Y2ScW9 (space group P4/mmm) was studied in ML-r2SCAN, where its abs. cross section per particle volume (small sphere in water, 400–700 nm) equals 12.0 μm²/μm³.
CsCu5AuP2 (space group P4/nmm) was studied in ML-r2SCAN, where its abs. cross section per particle volume (small sphere in water, 700–1350 nm) equals 7.40 μm²/μm³.
Y5Cr3Fe12Mo2Ru8 (space group P1) was studied in ML-r2SCAN, where its interband ε2 at 1.5 eV equals 37.9.
SrScGa8Sb2RuPt2 (space group I-4m2) was studied in ML-r2SCAN, where its ρ × λ (worst axis) equals 57 ×10⁻¹⁶ Ω m².